Surrogate-model predictions

Within surrogate HSE06, a single Se atom replacing O immediately neighbouring a single B atom replacing Hf in monoclinic HfO2 (P21/c) is found to have a binding energy (positive if they attract) (B_Hf(-2) + Se_O(0) → B_Hf–Se_O(-2)) of 1.85 eV.